ML-r2SCAN predicts that Zn3(BO3)2 (P-1) has an effective mass of holes in the c direction of 4.9 m₀. ML-r2SCAN gives Sc₈As₆SeS (P1̄) an optical dielectric constant (imaginary part, 633 nm) of 9.2.